ML estimates (not simulated directly):

Crystal, Space group, Functional, Predicted SOC-corrected band gap [eV]
ThB2NO7, #15, ML-HSE06, 4.4